Estimated by a model fitted to DFT

anatase TiO2 [I41/amd], Sr_Ti-F_i complex | surrogate HSE06 (remark: shallow levels aren't counted) | depth of the +1/0 level below the CBM 2.75 eV
silicon, interstitial Co next to interstitial Li | surrogate HSE06 | binding energy (positive if they attract) (Co_i(+1) + Li_i(+1) → Co_i–Li_i(+2)) -0.28 eV